Surrogate-model predictions

Within surrogate r2SCAN+rVV10, a hexagonal Be(10-11)/proustite Ag<sub>3</sub>AsS<sub>3</sub>(11-20) stack (remark: this method failed a lab check: work of separation) is found to have a separation work of 1.38 J/m2.

Within surrogate r2SCAN+rVV10, a cubic MgPd(100)/orthorhombic Te<sub>2</sub>SO<sub>7</sub>(010) stack (remark: this method failed a lab check: work of separation) is found to have a separation work of 0.87 J/m2.

Within surrogate r2SCAN+rVV10, a hexagonal Mg(10-10)/tetragonal SrMoO<sub>4</sub>(001) stack (remark: this method failed a lab check: work of separation) is found to have a separation work of 0.61 J/m2.

Within surrogate r2SCAN+rVV10, an orthorhombic Ti<sub>9</sub>Se<sub>2</sub>(010)/cubic TiN(100) stack is found to have a separation work of 1.95 J/m2.